These calculated values have been blurred a little, so none is exact

monoclinic HfO2 (space group No. 14), (In_{Hf}–Li_{i}) defect complex
functional: approximate HSE06
binding energy E_b (In_{Hf}^{×} + Li_{i}^{•} → (In_{Hf}-Li_{i})^{•}, positive if bound): 0.28 eV

h-BN (space group P63/mmc), C on B's site next to C on N's site
functional: approximate HSE06
binding energy E_b (Fermi energy at the conduction band edge, positive if bound): 1.08 eV